Output of a DFT surrogate for possibly hypothetical materials (not calculations).

ML-r2SCAN run on largely disordered Ta3Au/amorphous HfO2 interface, interfacial oxygen 7 nm⁻² (remark: a learned potential made the glass) finished: unrelaxed Wad = 3.06 J/m2
ML-r2SCAN+rVV10 run on C20H15NO [P-1] finished: bulk modulus B = 12.3 GPa
ML-r2SCAN run on amorphous Sb68S20Ga7Si5 oxide (remark: a learned potential made the glass) finished: static dielectric constant ε0 = 14.5
ML-r2SCAN run on monoclinic BiCu3O4 [P2_1/c, no. 14], neutral V_{Cu}, Cu-rich finished: formation energy = 1.16 eV
ML-r2SCAN+rVV10 run on Zr(0001) on AlF3(01−12) (rhombohedral trifluoride structure) (remark: this method failed a lab check) finished: work of separation = 1.28 J/m2
ML-r2SCAN run on ReW on amorphous HfO2 (remark: a learned potential made the glass; this method failed a lab check) finished: effective metal work function = 4.00 eV
ML-BEEF-vdW, on RPBE's structures run on triclinic RhGeF6 (120) [P-1, no. 2] finished: BEEF-vdW sulfur adsorption energy E_ads = -0.17 eV
ML-HSE06 run on rhombohedral Cs3NbOS3 [R3m, no. 160] finished: electronic contribution to the dielectric constant = 3.29